Estimated by a model fitted to DFT

With surrogate r2SCAN+rVV10, we obtain for Fm-3m ZrB12(110) on P6/mmm AlB2(0001) a separation work of 3.1 J/m².

Calculations on Im-3m W(111) on Fm-3m Co(100) with surrogate r2SCAN+rVV10 yield a separation work of 5.03 J/m².

With surrogate r2SCAN+rVV10, we obtain for the TiRe(110)/SrF$_2$(111) interface (remark: this method failed a lab check: work of separation) a separation work of 0.56 J/m².

Calculations on F-43m BeSe(110) on R3m GeTe(11-20) with surrogate r2SCAN+rVV10 yield a separation work of 0.26 J/m².

With surrogate r2SCAN+rVV10, we obtain for the Sr(111)/La$_2$SiO$_5$(−101) interface (remark: this method failed a lab check: a work of adhesion's change between two substrates) an ideal work of separation (W$_{sep}$) of 0.75 J/m².

Calculations on Pnma Ca3SiO(001) on Fm-3m CaF2(110) with surrogate r2SCAN+rVV10 yield a separation work of 1.26 J/m².

Calculations on Fm-3m K2PdCl6(111) on P63/mmc ScAl3C3(0001) with surrogate r2SCAN+rVV10 yield a separation work of 2.3 J/m².

Calculations on the GaSe(0001) (P6$_3$/mmc)/HfSe$_2$(0001) interface with surrogate r2SCAN+rVV10 yield a separation work of 0.29 J/m².

With surrogate r2SCAN+rVV10, we obtain for the CaF$_2$(110)/CaCN$_2$(01-12) interface a separation work of 1.11 J/m².

With surrogate r2SCAN+rVV10, we obtain for R-3m TlSbTe2(10-14) on P63/mmc BaAgP(10-10) a separation work of 0.89 J/m².

With surrogate r2SCAN+rVV10, we obtain for the Se(10-10)/In$_2$Ge$_2$O$_7$(010) interface a separation work of 0.58 J/m².

With surrogate r2SCAN+rVV10, we obtain for Cmcm HfSi2(001) on I4/mmm Ba2PbO4(110) (remark: this method failed a lab check: work of separation) a separation work of 2.78 J/m².

With surrogate r2SCAN+rVV10, we obtain for Fm-3m Pd(111) on P63/mmc Al5C3N(0001) (remark: this method failed a lab check: work of separation) a separation work of 2.43 J/m².

Calculations on the Ti$_2$AlC(0001)/PtS(101) interface with surrogate r2SCAN+rVV10 (remark: this method failed a lab check: work of separation) yield a separation work of 3.9 J/m².

With surrogate r2SCAN+rVV10, we obtain for the V$_3$B$_2$(110)/ZnGa$_2$O$_4$(110) interface (remark: this method failed a lab check: work of separation) a separation work of 4.06 J/m².

Calculations on Pm-3m RuAl(110) on P-3m1 CaCd2As2(0001) with surrogate r2SCAN+rVV10 (remark: this method failed a lab check: work of separation) yield a separation work of 1.75 J/m².

With surrogate r2SCAN+rVV10, we obtain for the Ti(10-10)/MgH$_2$(110) interface (remark: this method failed a lab check: work of separation) a separation work of 2.52 J/m².

Calculations on Pm-3n Mo3Si(100) on Im-3m Fe(110) with surrogate r2SCAN+rVV10 yield a separation work of 4.45 J/m².

Calculations on the TaN(10-11) (P-62m)/SrMoO$_4$(001) interface with surrogate r2SCAN+rVV10 (remark: this method failed a lab check: work of separation) yield a separation work of 1.56 J/m².

Calculations on the NdZn(100)/SnF$_4$(001) interface with surrogate r2SCAN+rVV10 (remark: this method failed a lab check: work of separation) yield a separation work of 1.77 J/m².

With surrogate r2SCAN+rVV10, we obtain for the ZrAl$_3$(001)/PrH$_2$(110) interface a separation work of 1.51 J/m².

Calculations on the ZrTe$_3$(001)/Fe$_3$Al(100) interface with surrogate r2SCAN+rVV10 yield a separation work of 2 J/m².

With surrogate r2SCAN+rVV10, we obtain for I4/mcm Fe2B(101) on Fd-3m C(100) (remark: this method failed a lab check: work of separation) a separation work of 4.44 J/m².

Calculations on the CaSe(100)/Zn$_2$SnO$_4$(010) [spinel (110)] interface with surrogate r2SCAN+rVV10 yield a separation work of 1.08 J/m².

Calculations on the Ni(111)/B-terminated AlB$_2$(0001) interface with surrogate r2SCAN+rVV10 (remark: this method has passed no lab check, and failed one on pairs that react) yield an ideal work of separation (W$_{sep}$) of 4.28 J/m².

Calculations on the AgYTe$_2$(100)/WSe$_2$(0001) interface with surrogate r2SCAN+rVV10 yield a separation work of 0.2 J/m².

With surrogate r2SCAN+rVV10, we obtain for the ScAuSn(100)/LuNiSb(110) interface a separation work of 1.87 J/m².

With surrogate r2SCAN+rVV10, we obtain for the NbAu$_2$(10-10)/monoclinic MoO$_2$(010) interface a separation work of 3.23 J/m².

With surrogate r2SCAN+rVV10, we obtain for the tetragonal YSi$_2$(001)/TaN(11-20) (P-62m) interface a separation work of 1.88 J/m².

Calculations on the TaRuSb(110)/CuInO$_2$(01-12) interface with surrogate r2SCAN+rVV10 yield a separation work of 2.2 J/m².

With surrogate r2SCAN+rVV10, we obtain for the MoP$_2$(010)/YH$_2$(111) interface a separation work of 1.96 J/m².

Calculations on the Pt$_3$Ge(112)/Ca$_3$BiN(110) interface with surrogate r2SCAN+rVV10 (remark: this method failed a lab check: work of separation) yield a separation work of 2.1 J/m².